| Compound | Symmetry | Case | Method | Surface energy [J/m2] |
|---|---|---|---|---|
| (110) GaMn3 surface | Pm-3m | - | ML-r²SCAN | 1.62 |
| La3CBi | Pm-3m | (110) surface | ML-r²SCAN | 0.74 |